Calculated results with some random noise added

Q: What does approximate HSE06 give for a single F atom replacing N directly beside C occupying one Ga site in wurtzite GaN?
A: The binding energy when E_F lies at the conduction band's bottom is 1.65 eV.

Q: What does approximate HSE06 give for a complex of substitutional La on the Zr sublattice and N on the O site in zircon-type ZrSiO4?
A: The pair binding energy for a Fermi level at the host's own trapped electron's level is -0.5 eV.

Task: estimate the approximate HSE06 result for a missing O atom beside Si on the Ga site in InGaZnO4 (P2/m) (an ordered alloy).
Answer: Fermi-level-dependent binding energy at the valence band's top -0.85 eV

Q: What does approximate HSE06 give for a single N atom replacing C in the first coordination shell of P occupying one Si site in 3C-SiC?
A: The pair binding energy at total charge 0 is -0.32 eV.

Task: estimate the approximate HSE06 result for Be on Ga's site next to interstitial H in CuAu-I ordered InGaAs2 (an ordered alloy).
Answer: binding energy (positive if they attract) (between neutral defects) 0.89 eV

Task: estimate the approximate HSE06 result for a nearest-neighbor pair of a Ta_Hf substitution and N in place of one O atom in Hf0.5Zr0.5O2 in hafnia's polar orthorhombic form, with Hf and Zr in alternate (001) planes.
Answer: binding energy of the +3 complex -0.68 eV

Q: What does approximate HSE06 give for Li on Ga's site next to a vacancy of O in β-Ga2O3 (C2/m)?
A: The binding energy with the Fermi level at the host's own trapped hole's level is 0.43 eV.

Q: What does approximate HSE06 give for the S_P-Zn_Ga complex in zinc-blende GaP (F-43m)?
A: The neutral-state association energy is 3.04 eV.

Task: estimate the approximate HSE06 result for the Ca_Al-N_O pair in alpha-Al2O3.
Answer: binding energy in the neutral charge state 1.71 eV

Q: What does approximate HSE06 give for the H interstitial directly beside the N vacancy in c-BN (remark: v_N–H_i can rearrange into a lower defect; v_N can rearrange into a lower defect)?
A: The binding energy (positive if they attract) (v_N(+1) + H_i(-1) → v_N–H_i(0)) is 4.68 eV.

Q: What does approximate HSE06 give for substitutional carbon on the silicon sublattice beside a C_N substitution in β-Si3N4?
A: The stabilization energy of the pair in C_N(-1) + C_Si(0) → C_N–C_Si(-1) is 0.41 eV.

Q: What does approximate HSE06 give for a complex of one B atom in place of a host Si atom and a single H interstitial at nearest-neighbour separation in HfSiO4 (I41/amd)?
A: The binding energy of the neutral pair is 6.48 eV.